Rough figures, taken from calculations and perturbed at random.

The approximate HSE06 value of the valence-band offset (In0.5Al0.5As minus In0.5Ga0.5As) for the In0.5Al0.5As/In0.5Ga0.5As(001) heterojunction is -0.24 eV.
Based on approximate HSE06, the metastable transition level ε(2-/-) measured down from the CBM for the N_Te-P_Te associate in cubic ZnTe (remark: a lower state of N_Te–P_Te(-1) may be missing) is estimated at 2.3 eV.
With approximate HSE06, the pair binding energy ((N_P-H_i)× from N_P× + H_i• + e⁻, energy released on pairing) for the N_P-H_i associate in cubic InP (F-43m, cubic) is about 1.61 eV.
Applied to Al on Si's site next to Sn on Si's site in α-quartz SiO2 (P3221), approximate PBE0 gives the pair binding energy ((Al_Si-Sn_Si)′ from Al_Si′ + Sn_Si×, energy released on pairing) as 0.4 eV.
Approximate PBE0 | the Ta_Hf-H_i associate in HfZrO4 (Pc, monoclinic, atomically ordered alloy) (remark: some electrons of Ta_Hf–H_i(-3) may be the host's own) | transition level ε(3-/2-) measured from the VBM | 5.66 eV
Property: energy barrier for migration along [1 -1 0]; system: Co_i migration in rutile GeO2 (P42/mnm, tetragonal, 3+ charge state) (remark: At the highest saddle the closed shell isn't the lowest electronic state; If the spin changes on the way, to 4 unpaired electrons, the barrier in r2SCAN in the smaller cell could be as low as 1.75 eV; If the spin changes on the way, to 2 unpaired electrons, the barrier in r2SCAN could be as low as 1.59 eV; If the spin changes on the way, to 2 unpaired electrons, the barrier in HSE06 could be as low as 1.46 eV); approximate HSE06 value: about 2.37 eV.
In this work, the ΔE relative to the closest pair (lowest found, q = +1, d = 4.67 Å) for the N_O-v_O associate in cubic Y2O3 at the approximate r2SCAN level is 0.18 eV.
The short answer is that the approximate r2SCAN+rVV10 with HSE06 band edges valence-band offset (MnTe minus Ba2ZrS4) for MnTe (0001) on top of Ba2ZrS4 (110) is about 1.8 eV.
Using approximate r2SCAN, we find that the solute energy difference (germanium interior minus silicon interior) for Al replacing Ge or Si at the interface between Ge and the Si(111) substrate (incorporated dose: 1.95x10^14 at/cm2) is -0.71 eV.
Going by approximate r2SCAN+rVV10 with HSE06 band edges, the valence-band offset (GeO2 minus MgPdF6) for P42/mnm GeO2(100) on R-3 MgPdF6(11-20) should be 1.2 eV.
The approximate r2SCAN+rVV10 with HSE06 band edges valence-band offset (Ba2ZnBi2 minus KHgF3) for Ibam Ba2ZnBi2(010) on Pm-3m KHgF3(100) is about 2.78 eV.
Estimated ΔE relative to the closest pair (lowest found, q = +3, d = 3.57 Å) for F on O's site next to a vacancy of O in rhombohedral LaAlO3 (R-3c) (approximate r2SCAN): about -0.19 eV.
In approximate r2SCAN+rVV10, the Wad (unrelaxed) associated with the Pt (100)–1L-WSi2N4 interface is 0.43 J/m².
Checked the approximate r2SCAN+rVV10 interfacial cleavage energy for the TiN (110)–Pb (111) interface and got 1.65 J/m².
For a system consisting of the Fe_Ga-Hf_Ga associate in β-Ga2O3 (C2/m, monoclinic), the approximate r2SCAN pair binding energy ((Fe_Ga-Hf_Ga)× from Fe_Ga′ + Hf_Ga•, energy released on pairing) is about 0.71 eV.
For the B_Si-P_Si associate in 3C-SiC, the pair binding energy (neutral defects, energy released on pairing) at the approximate HSE06 level of theory is about 2.29 eV.
